Learned estimates of DFT results for real and hypothetical materials (not calculations).

Cu(111) on KBr(001) (rock salt structure)
functional: ML-r²SCAN+rVV10 with HSE06 band edges
electron barrier: 2.43 eV

film of Co(0001) on LiTaO$_3$(10$\bar{1}$0)
functional: ML-r²SCAN+rVV10 with HSE06 band edges
electron barrier: 1.44 eV

film of Ag(001) on GaN(11$\bar{2}$0)
functional: ML-r²SCAN+rVV10 with HSE06 band edges
electron barrier: 1.23 eV

film of NiAl(110) on YF$_3$(111)
functional: ML-r²SCAN+rVV10 with HSE06 band edges
electron barrier: 3.73 eV

film of Ag(001) on ZnTiO$_3$(0001)
functional: ML-r²SCAN+rVV10 with HSE06 band edges
electron barrier: 2.00 eV

RuAl(110) on LiGaO2(100) (β-NaFeO2 structure)
functional: ML-r²SCAN+rVV10 with HSE06 band edges
electron barrier: 1.55 eV

Ni(111) on In2O3(0001) (corundum structure)
functional: ML-r²SCAN+rVV10 with HSE06 band edges
electron barrier: -0.13 eV

film of Ir(001) on BaWO$_4$(101)
functional: ML-r²SCAN+rVV10 with HSE06 band edges
electron barrier: 2.81 eV

CuZn(110) on LaAlO3(10−10) (rhombohedral perovskite structure)
functional: ML-r²SCAN+rVV10 with HSE06 band edges
electron barrier: 1.87 eV

Sb(0001) on Sn-ended SrSnO3(010) (orthorhombic perovskite structure)
functional: ML-r²SCAN+rVV10 with HSE06 band edges
electron barrier: 1.05 eV

film of Pd(001) on baddeleyite-type HfO$_2$(001)
functional: ML-r²SCAN+rVV10 with HSE06 band edges
electron barrier: 2.27 eV

TiAl(101) on La2SiO5(100) (X1 oxyorthosilicate structure)
functional: ML-r²SCAN+rVV10 with HSE06 band edges
electron barrier: 1.84 eV